Rough figures, taken from calculations and perturbed at random

[approximate HSE06] baddeleyite-type HfO2, S_O-Ta_Hf complex (remark: a level of S_O–Ta_Hf may be missing): association energy for S_O(0) + Ta_Hf(-1) → S_O–Ta_Hf(-1) = 1.1 eV
[approximate HSE06] 4H-SiC, complex of F occupying one C site and Si substituting for C at nearest-neighbour separation: fixed-charge binding energy (q = +3) = -0.11 eV
[approximate HSE06] diamond, single C interstitial immediately neighbouring the Al-on-C substitution: binding energy of the 0 complex = 2.82 eV
[approximate HSE06] monoclinic ZrO2, C_O-V_O complex: binding energy (positive if they attract) (C_O(-2) + v_O(+2) → C_O–v_O(0)) = 1.7 eV
[approximate HSE06] α-quartz GeO2, Hf_Ge-N_O complex (remark: the host may rearrange around Hf_Ge–N_O(+2); the host may rearrange around N_O(+2)): energy gain upon Hf_Ge(0) + N_O(+2) → Hf_Ge–N_O(+2) = 1.18 eV
[approximate HSE06] α-Al2O3, Zr_Al substitutional defect and the Ga_Al substitutional defect side by side: pair binding energy at total charge -1 = 1.26 eV
[approximate HSE06] wurtzite AlN, Li substituting for Al next to Sc replacing an Al atom: binding energy (positive if they attract) (between neutral defects) = 0.07 eV
[approximate HSE06] wurtzite GaN, nearest-neighbour pair of Be at a site normally held by Ga and Fe substituting for Ga: energy gain upon Be_Ga(-1) + Fe_Ga(-1) → Be_Ga–Fe_Ga(-2) = -0.08 eV
[approximate HSE06] diamond cubic Si (space group Fd-3m), nearest-neighbour configuration of a single Si vacancy and Pt on the Si sublattice: binding energy with pair and constituents neutral = 2.69 eV
[approximate HSE06] β-Ga2O3, nearest-neighbour pair of the Sn-on-Ga substitution and Si substituting for Ga: neutral complex dissociation energy = -0.06 eV